- β-Al1.5In0.5O3/β-AlGaO3 on β-Al0.5In0.25Ga1.25O3(010): an ML model of a dielectric-dependent hybrid + spin-orbit coupling (remark: this method failed a lab check) barrier height for electrons going from the first layer to the second layer 0.25 eV
- β-AlIn$_{0.25}$Ga$_{0.75}$O$_{3}$/β-Al$_{1.25}$In$_{0.5}$Ga$_{0.25}$O$_{3}$, coherently strained to (001)-oriented β-AlGaO$_{3}$: an ML model of a dielectric-dependent hybrid + spin-orbit coupling (remark: this method failed a lab check) barrier height for electrons going from the first layer to the second layer -0.16 eV
- β-Al$_{0.75}$In$_{0.25}$GaO$_{3}$/β-(Al$_{0.375}$Ga$_{0.625}$)$_{2}$O$_{3}$, coherently strained to (010)-oriented β-Al$_{1.25}$Ga$_{0.75}$O$_{3}$: an ML model of a dielectric-dependent hybrid + spin-orbit coupling (remark: this method failed a lab check) barrier height for electrons going from the first layer to the second layer 0.35 eV
- BaTiO$_{3}$/Sr$_{0.5}$Pb$_{0.5}$Hf$_{0.75}$Ti$_{0.25}$O$_{3}$, coherently strained to (001)-oriented PbZr$_{0.75}$Ti$_{0.25}$O$_{3}$: an ML model of a dielectric-dependent hybrid + spin-orbit coupling (remark: this method failed a lab check) barrier height for electrons going from the first layer to the second layer 0.97 eV
- β-(In$_{0.25}$Ga$_{0.75}$)$_{2}$O$_{3}$/β-Al$_{0.5}$In$_{0.25}$Ga$_{1.25}$O$_{3}$, coherently strained to (010)-oriented β-Al$_{1.5}$Ga$_{0.5}$O$_{3}$: an ML model of a dielectric-dependent hybrid + spin-orbit coupling (remark: this method failed a lab check) barrier height for electrons going from the first layer to the second layer 0.81 eV
- LaAl$_{0.75}$Lu$_{0.25}$O$_{3}$/K$_{0.5}$Na$_{0.5}$TaO$_{3}$, coherently strained to (001)-oriented PbHf$_{0.75}$Ti$_{0.25}$O$_{3}$: an ML model of a dielectric-dependent hybrid + spin-orbit coupling (remark: this method failed a lab check) barrier height for electrons going from the first layer to the second layer -2.34 eV
- BaSnO$_{3}$/LaAl$_{0.25}$Sc$_{0.75}$O$_{3}$, coherently strained to (001)-oriented PbHf$_{0.25}$Sn$_{0.75}$O$_{3}$: an ML model of a dielectric-dependent hybrid + spin-orbit coupling (remark: this method failed a lab check) barrier height for electrons going from the first layer to the second layer 3.43 eV
- SrSnO$_{3}$/Ba$_{0.5}$Pb$_{0.5}$TiO$_{3}$, coherently strained to (001)-oriented SrTiO$_{3}$: an ML model of a dielectric-dependent hybrid + spin-orbit coupling (remark: this method failed a lab check) barrier height for electrons going from the first layer to the second layer -0.52 eV
- KTa$_{0.25}$Nb$_{0.75}$O$_{3}$/Ba$_{0.5}$Sr$_{0.5}$TiO$_{3}$, coherently strained to (001)-oriented PrScO$_{3}$: an ML model of a dielectric-dependent hybrid + spin-orbit coupling (remark: this method failed a lab check) barrier height for electrons going from the first layer to the second layer 0.41 eV
- La0.5Y0.5Al0.75In0.25O3/KNbO3 on Ba0.5Pb0.5TiO3(001): an ML model of a dielectric-dependent hybrid + spin-orbit coupling (remark: this method failed a lab check) barrier height for electrons going from the first layer to the second layer -3.57 eV
- Ca$_{0.5}$Pb$_{0.5}$TiO$_{3}$/LaAlO$_{3}$, coherently strained to (001)-oriented Ba$_{0.5}$Sr$_{0.5}$Sn$_{0.25}$Ti$_{0.75}$O$_{3}$: an ML model of a dielectric-dependent hybrid + spin-orbit coupling (remark: this method failed a lab check) barrier height for electrons going from the first layer to the second layer 1.70 eV
- PbHfO$_{3}$/Ba$_{0.5}$Ca$_{0.5}$HfO$_{3}$, coherently strained to (001)-oriented LaInO$_{3}$: an ML model of a dielectric-dependent hybrid + spin-orbit coupling (remark: this method failed a lab check) barrier height for electrons going from the first layer to the second layer 1.45 eV
- BaZr$_{0.25}$Ti$_{0.75}$O$_{3}$/LaGa$_{0.75}$Sc$_{0.25}$O$_{3}$, coherently strained to (001)-oriented LaScO$_{3}$: an ML model of a dielectric-dependent hybrid + spin-orbit coupling (remark: this method failed a lab check) barrier height for electrons going from the first layer to the second layer 2.72 eV
- β-Al1.5Ga0.5O3/β-Ga2O3 on β-Ga2O3(−201): an ML model of a dielectric-dependent hybrid + spin-orbit coupling (remark: this method failed a lab check) barrier height for electrons going from the first layer to the second layer -1.22 eV
- KTaO3/PbSn0.5Ti0.5O3 on SrHfO3(001): an ML model of a dielectric-dependent hybrid + spin-orbit coupling (remark: this method failed a lab check) barrier height for electrons going from the first layer to the second layer 0.23 eV
- PbZrO3/Sr0.5Ca0.5Hf0.25Sn0.75O3 on BaSn0.5Ge0.5O3(001): an ML model of a dielectric-dependent hybrid + spin-orbit coupling (remark: this method failed a lab check) barrier height for electrons going from the first layer to the second layer 0.61 eV
- PbGeO$_{3}$/BaHf$_{0.25}$Ti$_{0.75}$O$_{3}$, coherently strained to (001)-oriented NdGaO$_{3}$: an ML model of a dielectric-dependent hybrid + spin-orbit coupling (remark: this method failed a lab check) barrier height for electrons going from the first layer to the second layer 1.76 eV
- LaAl$_{0.25}$Lu$_{0.75}$O$_{3}$/PbTi$_{0.5}$Ge$_{0.5}$O$_{3}$, coherently strained to (001)-oriented SrTiO$_{3}$: an ML model of a dielectric-dependent hybrid + spin-orbit coupling (remark: this method failed a lab check) barrier height for electrons going from the first layer to the second layer -2.80 eV
- BiLuO$_{3}$/LaScO$_{3}$, coherently strained to (001)-oriented BiSc$_{0.5}$In$_{0.5}$O$_{3}$: an ML model of a dielectric-dependent hybrid + spin-orbit coupling (remark: this method failed a lab check) barrier height for electrons going from the first layer to the second layer 1.55 eV
- SrSnO$_{3}$/BiGa$_{0.25}$Sc$_{0.75}$O$_{3}$, coherently strained to (001)-oriented KTaO$_{3}$: an ML model of a dielectric-dependent hybrid + spin-orbit coupling (remark: this method failed a lab check) barrier height for electrons going from the first layer to the second layer 0.54 eV
- SrSnO$_{3}$/LaGaO$_{3}$, coherently strained to (001)-oriented Ba$_{0.5}$Pb$_{0.5}$HfO$_{3}$: an ML model of a dielectric-dependent hybrid + spin-orbit coupling (remark: this method failed a lab check) barrier height for electrons going from the first layer to the second layer 1.68 eV
- BiScO3/Ca0.5Pb0.5Hf0.75Ti0.25O3 on SrTiO3(001): an ML model of a dielectric-dependent hybrid + spin-orbit coupling (remark: this method failed a lab check) barrier height for electrons going from the first layer to the second layer -0.02 eV
- K$_{0.5}$Ag$_{0.5}$NbO$_{3}$/PbTiO$_{3}$, coherently strained to (001)-oriented NdScO$_{3}$: an ML model of a dielectric-dependent hybrid + spin-orbit coupling (remark: this method failed a lab check) barrier height for electrons going from the first layer to the second layer 0.36 eV
- BaSnO3/LaScO3 on LaInO3(001): an ML model of a dielectric-dependent hybrid + spin-orbit coupling (remark: this method failed a lab check) barrier height for electrons going from the first layer to the second layer 3.50 eV